- TaFeSb (110) (space group F-43m): an ML model of the study of adsorption in HSE06+D4 (starting from r²SCAN's structures) energy of adsorption of CO from the D4-corrected HSE06 hybrid functional -2.90 eV
- Y2Ti2O7 (yttrium dititanate) (space group Cmc21), (010) slab: an ML model of the study of adsorption in HSE06+D4 (starting from r²SCAN+rVV10's structures) H* adsorption energy ΔE_ads (hybrid DFT, HSE06+D4) 0.81 eV
- MgIn2GeP4 (110) (space group Pmn21): ML-r2SCAN H2O adsorption energy (r2SCAN) -0.86 eV
- Li2Zn3CuRh2S12 (10-10) (space group P-62m): ML-r2SCAN CO adsorption energy (r2SCAN) -1.03 eV